Neural-network predictions for materials that may not exist.

When bilayer TaTcTe4 is calculated with ML-r2SCAN+rVV10 (remark: this method failed a lab check), the interfacial work of separation is 0.346 J m⁻².
When HgPr(SeO4)2 (P21/c) is calculated with ML-r²SCAN (remark: 4f levels left out), the estimated band gap is 3.18 eV.